Estimated by a model fitted to DFT

| Compound | Theory | Remark | Work of separation W_sep [J m⁻²] |
|---|---|---|---|
| palmierite-type Ba3P2O8(0001) with a tetragonal Sn(100) overlayer | surrogate r2SCAN+rVV10 | this method failed a lab check: work of separation | 0.3 |
| orthorhombic AuSn4(110) with a tetragonal PdHg(101) overlayer | surrogate r2SCAN+rVV10 | - | 1.52 |
| cubic SrZrO3(110) with an orthorhombic LaYO3(100) overlayer | surrogate r2SCAN+rVV10 | - | 2.79 |
| P63/mmc Li3As(10-10) on Pnma BaSi2O5(100) | surrogate r2SCAN+rVV10 | - | 0.71 |
| tetragonal AlInP2(001) [zincblende (100)] with a PbFCl-type LaSF(001) overlayer | surrogate r2SCAN+rVV10 | - | 0.93 |
| Li(110)/LaOBr(001) (matlockite type) interface | surrogate r2SCAN+rVV10 | this method failed a lab check: a work of adhesion's change between two substrates | 0.44 |
| zircon-type YVO4(100) with a hexagonal MoTe2(0001) overlayer | surrogate r2SCAN+rVV10 | - | 0.36 |
| P6/mmm TaB2(0001) on P6/mmm YbSi2(11-20) | surrogate r2SCAN+rVV10 | - | 3.44 |